According to ML-r²SCAN, MgO8Si2Sr3 (P-1, #2) has a ΔEf of -3.25 eV atom⁻¹.
At the ML-r²SCAN level, Sc4Ni (I4/m) shows a ΔEf of -0.11 eV atom⁻¹.